Calculated results with some random noise added

monoclinic ZrO2 in P21/c, nearest-neighbour pair of a single Nb atom replacing Zr and substitutional Mg on the Zr site | approximate HSE06 | binding energy (positive if they attract) (Mg_Zr(-2) + Nb_Zr(+1) → Mg_Zr–Nb_Zr(-1)): 0.75 eV